formula	space group	case	theory	result
Sr₂Ca₉PPd₈Pt₄	I4/mmm, #139	-	ML-r²SCAN	lowest plasma frequency ωp 2.1 eV
H3Fe(PO4)2	C2/c	-	ML-r2SCAN+U and HSE06	intensity of the strongest IR band 4637 km/mol
RuAl₆Si₂	P6̄2m, #189	-	ML-r²SCAN	visible transmittance T_vis at a film thickness of 10 nm 10 %
K4TlY3O8	R-3m	-	ML-r²SCAN	average ħω_LO 57 meV
Ba₃Cu₂In₃	P6̄2m, #189	-	ML-r²SCAN	400–700 nm absorption cross section per volume of a sphere in water in the small-particle limit 26 μm²/μm³
Ba8La2Ag5Au5	Pm-3m	-	ML-r²SCAN	DOS at EF 0.8 per eV per atom
C₈H₁₂FBaO₄As	P1̄, #2	-	ML-r2SCAN + spin-orbit coupling	SOC-induced conduction-band spin splitting 0 meV
LaNi₂In₂	I4/mmm, #139	-	ML-r²SCAN	ρ0λ product 11 ×10⁻¹⁶ Ω m²
RbErO2	R-3m	at 300 K	ML-r²SCAN	lattice thermal conductivity along [001] 5 W m⁻¹ K⁻¹
Cs₄RbNa₇Sb₄	Amm2, #38	at 300 kelvin	ML-r2SCAN+rVV10	median relaxation time τ of the heat carriers 8 ps
SrMg₁₁Ge	C2/m, #12	-	ML-r²SCAN	figure of merit ρλ along the optimal transport axis 15 ×10⁻¹⁶ Ω m²
C6H2K2Ga2Se4	P-1	-	ML-r2SCAN+rVV10 shifted to the HSE06 gap	Vd 11